ML estimates for materials that may not exist (not calculations)

[ML-r2SCAN+rVV10] Ba2Sc2Se5 in Cmcm: mean electron effective mass = 0.72 electron masses
[ML-r2SCAN+rVV10] Cd6P3Pb2Br7 in #9: mean electron effective mass = 0.60 electron masses